# Machine-learning estimates (not simulated directly)

When ThFeTlO$_6$ [P-31c, no. 163] is calculated with ML-r2SCAN shifted to the HSE06 gap, the predicted excess of the optical onset over the energy gap is 0.172 eV.
We ran ML-r2SCAN on Gd3Mn6Co2Pt2 [C2/m] and found that its width of the photon-energy range with hyperbolic dispersion is 0.000 eV.
When WSm$_4$Ca$_2$O$_{11}$ [C2/c, no. 15] is calculated with ML-r2SCAN (remark: 4f levels left out), the linear pressure coefficient of E$_g$ is -7 meV/GPa.
When ordered Ba$_{0.25}$Ca$_{0.75}$Y$_2$ [R3m, no. 160] is calculated with ML-r2SCAN, the maximum ρλ over the transport axes is 88 ×10⁻¹⁶ Ω m².
We ran ML-r2SCAN+rVV10 on S11H12F2O4 [C2] and found that its electron DOS effective mass is 3.9 m₀.
When antisite Al on the S sublattice (Al$_{S}$) in AlAgS$_2$ [I-42d, no. 122] is calculated with ML-HSE06 (remark: further charges may be stable), the (0/−1) defect level below the bottom of the conduction band is 0.83 eV.
When Y3RhAuIn3Ge [P-6] is calculated with ML-r2SCAN, the elastic stiffness constant C$_{33}$ is 128 GPa.
We ran ML-r2SCAN on Sc$_2$OS$_2$ [P-1, no. 2] and found that its widest phononic band gap is 27 cm-1.
We ran ML-r2SCAN on Ba4SrAl5Si2 [Cm] and found that its square root of the mean-square Fermi velocity is 3.32 ×10⁵ m/s.
We ran ML-r2SCAN on Sn$_3$AgCa$_3$ [C2/m, no. 12] and found that its α$_s$ (opaque sample) is 53.4 %.
When MoCuSc$_2$CsO$_7$ [Cc, no. 9] is calculated with ML-r2SCAN+U, the largest local moment is 0.66 Bohr magnetons.
When ZnGeF6 [R-3] is calculated with ML-r2SCAN, the frequency of the uppermost LO branch as q → 0 is 696 cm-1.